Learned estimates of DFT results for materials that may not exist:

With ML-HSE06, we obtain for rhombohedral Fe3Be2MnN4 (R-3m, no. 166) a predicted band gap of 0.0 eV.
Calculations on a-Ta0.6Si0.4O1.67N0.42/single-layer MoSe2 with ML-r2SCAN with hybrid band edges (remark: a learned potential made the glass; this method failed a lab check) yield an electron barrier of 0.7 eV.
With ML-r2SCAN, we obtain for monoclinic Tb8Po3Te3N4 (Cm, no. 8) an electronic permittivity of 9.
Calculations on In2O3-SnO2-TiO2 glass (25 mol% SnO2 and 18.8 mol% TiO2, balance In2O3) with ML-r2SCAN (remark: a learned potential made the glass) yield a static dielectric constant of 17.
With ML-r2SCAN, we obtain for tetragonal Pt3Fe6Al5Ho3 (I4mm, no. 107) a bulk modulus of 120 GPa.
With ML-r2SCAN, we obtain for orthorhombic Zr2InSiN5 (Pbcn, no. 60) (remark: without LO-TO splitting) a highest zone-center phonon of 917 cm-1.
With ML-r2SCANh, we obtain for ScPaS4 (C2/m) a predicted band gap of 2.3 eV.
With ML-HSE06, we obtain for monoclinic PtBi3Y2Fr9Se13(10-1) (P2_1, no. 4) (from the bulk band edges) an ionization potential of 4.0 eV.